ML-r²SCAN predicts that Fe₄₄B₃₇Zr₁₉ amorphous alloy (remark: a learned potential made the glass) has a mass density ρm of 6.71 g/cm3.

ML-r²SCAN gives Co₇₀K₂₂Mo₈ amorphous alloy (remark: a learned potential made the glass) a mass density ρm of 5.75 g/cm3.

ML-r²SCAN gives amorphous Mg56Ta35Ni9 (remark: a learned potential made the glass) a mass density ρm of 6.89 g/cm3.

ML-r²SCAN predicts that Co₄₆B₂₈Fe₁₈Ni₈ amorphous alloy (remark: a learned potential made the glass) has a mass density ρm of 7.90 g/cm3.

ML-r2SCAN+rVV10 gives amorphous Ge59Ta24Zr17 oxide (remark: a learned potential made the glass) a mass density ρm of 5.03 g/cm3.

ML-r2SCAN+rVV10 predicts that a-Se₇₁S₁₉Sb₁₀ (remark: a learned potential made the glass) has a mass density ρm of 4.07 g/cm3.

ML-r2SCAN+rVV10 gives a-La₂O₃-Y₂O₃-SnO₂ (molar ratio 41.9:29.1:29.1) (remark: a learned potential made the glass) a mass density ρm of 5.91 g/cm3.

ML-r2SCAN+rVV10 gives amorphous Hf59N34Ti7 oxide (remark: a learned potential made the glass) a mass density ρm of 7.26 g/cm3.

ML-r2SCAN+rVV10 predicts that amorphous Zn85Al9Se6 oxide (remark: a learned potential made the glass) has a mass density ρm of 5.20 g/cm3.

ML-r2SCAN+rVV10 gives a-Te₄₉S₃₃Ge₁₈ (remark: a learned potential made the glass) a mass density ρm of 4.45 g/cm3.

ML-r2SCAN+rVV10 gives amorphous SiO₂/HfO₂-doped TiO₂ (14 mol% SiO₂ and 8 mol% HfO₂) (remark: a learned potential made the glass) a mass density ρm of 4.14 g/cm3.

ML-r2SCAN+rVV10 predicts that a-HfO₂-Ta₂O₅-TiO₂-GeO₂ (molar ratio 65.4:23.5:7.4:3.7) (remark: a learned potential made the glass) has a mass density ρm of 8.32 g/cm3.

ML-r2SCAN+rVV10 predicts that a-B₆₃Se₂₁In₁₆ (remark: a learned potential made the glass) has a mass density ρm of 4.75 g/cm3.

ML-r²SCAN gives Fe₆₄Zr₂₀B₁₃Ca₃ amorphous alloy (remark: a learned potential made the glass) a mass density ρm of 6.85 g/cm3.

ML-r2SCAN+rVV10 predicts that amorphous Sn59Zr28Nb7S6 oxide (remark: a learned potential made the glass) has a mass density ρm of 5.86 g/cm3.

ML-r2SCAN+rVV10 gives amorphous S oxynitride with 25% N (remark: a learned potential made the glass) a mass density ρm of 2.98 g/cm3.

ML-r2SCAN+rVV10 predicts that a-Ge₆₀Se₄₀ (remark: a learned potential made the glass) has a mass density ρm of 4.88 g/cm3.

ML-r²SCAN gives a-Fe₃₉Si₂₇Ge₂₀B₁₄ (remark: a learned potential made the glass) a mass density ρm of 6.08 g/cm3.

ML-r2SCAN+rVV10 predicts that a-SiO₂-SnO₂-ZnO-TeO₂ (molar ratio 51:34:11:4) (remark: a learned potential made the glass) has a mass density ρm of 4.04 g/cm3.

ML-r2SCAN+rVV10 gives amorphous W55Sb18Te11Se16 (remark: a learned potential made the glass) a mass density ρm of 11.41 g/cm3.

ML-r2SCAN+rVV10 gives amorphous N45Al29Hf26 oxynitride with 46% N (remark: a learned potential made the glass) a mass density ρm of 5.59 g/cm3.

ML-r2SCAN+rVV10 gives a-Si₀.₈₆Ge₀.₁₄O₀.₈N₀.₈ (remark: a learned potential made the glass) a mass density ρm of 2.99 g/cm3.

ML-r2SCAN+rVV10 predicts that amorphous Sn40In25Ge26Ga9 oxide (remark: a learned potential made the glass) has a mass density ρm of 6.03 g/cm3.

ML-r2SCAN+rVV10 gives a-P₂O₅-ZnO-Bi₂O₃ (molar ratio 42:47.3:10.7) (remark: a learned potential made the glass) a mass density ρm of 4.24 g/cm3.